Surrogate-model predictions for possibly hypothetical materials.

With ML-r2SCAN+U, we obtain for the aluminum indium cobalt oxide AlIn<sub>3</sub>Co<sub>4</sub>O<sub>13</sub> in Pm an effective mass of holes of 4.8 mₑ. Calculations on CdAl<sub>2</sub>SiN<sub>4</sub> in Pmn2<sub>1</sub> with ML-r2SCAN+rVV10 yield an effective mass of holes of 1.46 mₑ. Calculations on V3B3Sb4Se11 in P-1 with ML-r2SCAN+rVV10 yield an effective mass of holes of 2.57 mₑ. With ML-r2SCAN meta-GGA, we obtain for Hf(Se<sub>2</sub>O<sub>5</sub>)(SeO<sub>4</sub>) in Cc an effective mass of holes of 7.0 mₑ. Calculations on Rb<sub>4</sub>Ba<sub>2</sub>Cr<sub>2</sub>Bi<sub>2</sub>O<sub>15</sub> in P-1 with ML-r2SCAN meta-GGA yield an effective mass of holes of 16.6 mₑ. Calculations on Ba<sub>2</sub>O(SeO<sub>4</sub>) in P2<sub>1</sub>/c with ML-r2SCAN+rVV10 yield an effective mass of holes of 6.7 mₑ. Calculations on the zinc bismuth fluoride ZnBiF<sub>5</sub> in C2/c with ML-r2SCAN meta-GGA yield an effective mass of holes of 1.73 mₑ. With ML-r2SCAN+rVV10, we obtain for LaTa<sub>3</sub>W<sub>2</sub>MoS<sub>12</sub> in P3 an effective mass of holes of 1.28 mₑ.